Estimates, from a fitted model

The accepted ML-estimated refraction index of CsSiON (Pbcm) is 1.7.